These calculated values have been blurred a little, so none is exact

{"formula": "wurtzite AlN", "sg": "P63mc", "case": "C on N's site next to a vacancy of N", "xc": "approximate HSE06 hybrid DFT", "transition level above valence band (0/-1) [eV]": 4.53}
{"formula": "cubic boron arsenide", "case": "As_B–H_i pair", "xc": "approximate HSE06 hybrid DFT", "transition level above valence band (0/-1) [eV]": 1.56}
{"formula": "2H-molybdenum disulphide", "sg": "P63/mmc, no. 194", "case": "Ta_Mo–V_S pair", "xc": "approximate HSE06 hybrid DFT", "transition level above valence band (-1/-2) [eV]": 1.64}
{"formula": "alpha-quartz SiO2", "sg": "P3221", "case": "C on Si's site next to Mg on Si's site", "xc": "approximate HSE06 hybrid DFT", "remark": "the host may rearrange around C_Si–Mg_Si(+1); C_Si–Mg_Si can rearrange into a lower defect", "transition level above valence band (+1/0) [eV]": 1.23}
{"formula": "bixbyite indium(III) oxide", "sg": "Ia-3, no. 206", "case": "Mg_In–V_O pair", "xc": "approximate HSE06 hybrid DFT", "transition level above valence band (+2/+1) [eV]": 0.14}
{"formula": "2H-tungsten diselenide", "case": "Cl_Se–Cl_Se pair", "xc": "approximate HSE06 hybrid DFT", "transition level above valence band (0/-1) [eV]": 1.79}
{"formula": "wurtzite BeO", "sg": "P63mc", "case": "interstitial H next to interstitial H", "xc": "approximate HSE06 hybrid DFT", "transition level above valence band (0/-2) [eV]": 6.47}
{"formula": "monoclinic hafnia", "sg": "P21/c, no. 14", "case": "S_O–S_O pair", "xc": "approximate HSE06 hybrid DFT", "remark": "a level of S_O–S_O may be missing", "transition level above valence band (0/-1) [eV]": 6.03}